# Neural-network predictions for materials that may not exist

When a neutral Y monovacancy in Os5Y4PdSi15 in I4, #79 (under yttrium-rich conditions) is calculated with ML-DFT (r2SCAN), the formation enthalpy is 4.86 eV.